{"compound": "VTe2 contact to single-layer SnSe", "method": "ML-r2SCAN+rVV10", "unrelaxed work of separation [J/m²]": 0.37}
{"compound": "Pb(100) contact to single-layer SnSe", "method": "ML-r2SCAN+rVV10", "unrelaxed work of separation [J/m²]": 0.48}